README: all listed values are machine-learned estimates of what the stated method would give and should not be cited as calculations or measurements. Some random noise has been added.

Density functional theory with ML-HSE06 puts the complex binding energy (sum of the two neutral formation energies minus that of the neutral pair) for Nb at a site normally held by Si immediately neighbouring interstitial Cr in SiGe (F-43m) at about 1.5 eV.
We report the ML-r2SCAN segregation energy (energy change on moving the dopant from inside the semiconductor to its most stable interface site) for the amorphous HfSiO4/Si(001) interface with Ge on the Si sublattice (remark: an idealized interface; a learned potential made the glass) as about -0.4 eV.
The complex binding energy (sum of the two neutral formation energies minus that of the neutral pair) for Sb substituting for O directly beside Al at an interstitial site in zircon, ZrSiO4, according to ML-HSE06, is about 3.4 eV.
As for the Mo(110)/Mo-ended cubic perovskite-type SrMoO3(001) boundary decorated with 9.6 atoms of Zr per square nanometre (remark: not checked against measurements), the work of separation (relaxed separated slabs minus the joined interface, per unit area, with the impurity on its preferred side) with ML-r2SCAN comes out at 3.0 J/m².
In the case of the Ta-on-Cu substitution as a nearest neighbour of the S interstitial in cuprite Cu2O, the pair binding energy (energy of the isolated neutral defects minus that of the neutral pair) from ML-HSE06 is 3.8 eV.
The predicted complex binding energy (sum of the two neutral formation energies minus that of the neutral pair) for Sc at a site normally held by C immediately neighbouring a substitutional Au atom in diamond, using ML-HSE06, is 3.2 eV.
At the ML-r2SCAN level, the impurity-modified work of separation for the interface between Ag(111) and rock salt-type TiN(110) containing 3.3 O atoms per square nanometre (remark: not checked against measurements) is 0.8 J/m².
The ML-HSE06 pair binding strength (energy by which the neutral pair lies below its separate neutral constituents) for the Li interstitial immediately neighbouring a single Sc interstitial in SiGe, ordered as zinc blende (the real alloy is random) is about 0.9 eV.
What does ML-r2SCAN give for the dopant segregation energy (best interface site relative to the semiconductor interior, negative if the interface is preferred) of a single Te atom replacing Si at the buried interface of Zn-covered Si(111) (remark: an idealized interface)? about -2.8 eV.
The ML-HSE06 pairwise binding energy for a pair of adjacent defects in Ge (Fd-3m) comprising a substitutional Nb atom and the Zn_Ge substitutional defect (remark: all defects neutral) is about 0.43 eV.
ML-HSE06 | the nearest-neighbour pair of the Sb_O substitutional defect and Ta occupying one N site in orthorhombic Si2N2O | neutral-state binding energy | 1.0 eV
